# Values estimated by a neural network for possibly hypothetical materials (not simulated directly)

ML-r2SCAN gives the a-SiO2–Os3Al interface (remark: a learned potential made the glass) an unrelaxed W_sep of 1.02 J/m2.